Estimates, from a fitted model

# ML-estimated static dielectric constant; ML-estimated optical dielectric constant; ML-estimated hardness [gigapascals]; ML-estimated elastic modulus E [GPa]; ML-estimated incompressibility [GPa]
La0.8Ca0.2AlO3 is 23.3 4.10 13 264 187
barium hexafluorohafnate is 8.8 2.31 2.3 64 50
Te3P4 is 25.0 14.6 1.5 30.8 19.6
Ba4Zr3MnGe9O30 is 10.2 3.16 6.3 110 100
HoIrNbO6 is 18.7 6.4 10 171 168
Sr2NiGe2O7 is 9.1 2.97 5.3 98 94
Ca4Nb2O9 is 17.2 4.05 6.9 174 128